Approximate values from a learned model for known or invented materials

Sc2HgO4 (Fd-3m) / ML-r2SCANh / high-frequency dielectric constant: 4.59
interface between La3S4 and BP (001) / ML-r2SCAN / areal energy density of the interface: 0.99 J m⁻²